Task: estimate the ML-r²SCAN result for Al2LaO4F (Pbca, no. 61).
Answer: CBM effective mass 3.2 m_0

Task: estimate the ML-r²SCAN result for Mg12BeS13 (R3).
Answer: CBM effective mass 0.30 m_0

Q: What does ML-r²SCAN give for RuLi6KO6 (R-3m, no. 166)?
A: The CBM effective mass is 15.0 m_0.

Task: estimate the ML-r²SCAN+rVV10 result for OsCs2Br2Cl4 (I4/mmm, no. 139).
Answer: CBM effective mass 11.3 m_0